Output of a DFT surrogate for real and hypothetical materials

compound; symmetry; case; theory; remark; trap level Et − Ev (0/-1) [eV]
CaLi₂O₄; I4₁/a, tetragonal; N atom occupying an O lattice site; ML-HSE06; further charges may be stable; 3.3